Estimates for ideal, clean interfaces

| Compound | Method | Remark | W$_{sep}$ [J m⁻²] |
|---|---|---|---|
| Nb$_5$Te$_4$(110) with a Hf(10$\bar{1}$0) overlayer | surrogate r²SCAN+rVV10 | - | 2.06 |
| SnTe(100) with an Y$_2$Ti$_2$O$_7$(100) overlayer | surrogate r²SCAN+rVV10 | - | 0.5 |
| P-6m2 WC(10-10) on P21/c La2Si2O7(100) | surrogate r²SCAN+rVV10 | this method failed a lab check: work of separation | 0.66 |
| Ta$_2$Te$_3$(20$\bar{1}$) with a PtTe$_2$(0001) overlayer | surrogate r²SCAN+rVV10 | - | 0.32 |
| AlB$_2$(10$\bar{1}$2) with a HgIn(10$\bar{1}$4) overlayer | surrogate r²SCAN+rVV10 | - | 1.38 |
| Mo(110)/Ta-terminated tungsten carbide-type TaN(10$\bar{1}$2) interface | surrogate r²SCAN+rVV10 | this method has passed no lab check, and failed one on pairs that react | 4.6 |
| LuS(100) with a ZrSi$_2$(010) overlayer | surrogate r²SCAN+rVV10 | - | 3.28 |
| Pmc21 AlGaN2(010) [wurtzite (10-10)] on Pnma BaCO3(001) | surrogate r²SCAN+rVV10 | - | 1 |
| Pm-3n Nb3Au(110) on I4/m Ti5Te4(100) | surrogate r²SCAN+rVV10 | - | 2.08 |
| TaO$_2$(100) with an AlTi$_4$N$_3$(0001) overlayer | surrogate r²SCAN+rVV10 | - | 4.35 |
| Cd(0001) on Y-ended YB2(0001) (aluminium diboride structure) | surrogate r²SCAN+rVV10 | this method has passed no lab check, and failed one on pairs that react | 1.74 |
| ScPdSb(110) with a Ti$_4$O$_5$(001) overlayer | surrogate r²SCAN+rVV10 | this method failed a lab check: work of separation | 1.79 |
| Ge(110) with an YTaO$_4$(001) overlayer | surrogate r²SCAN+rVV10 | - | 0.82 |
| LaMg$_3$(100) with an IrGe(011) overlayer | surrogate r²SCAN+rVV10 | - | 2.94 |
| Ba(110)/SrO(110) interface | surrogate r²SCAN+rVV10 | this method failed a lab check: a work of adhesion's change between two substrates | 1.09 |
| Be(0001)/OsO$_2$(110) interface | surrogate r²SCAN+rVV10 | this method has passed no lab check, and failed one on pairs that react | 3.16 |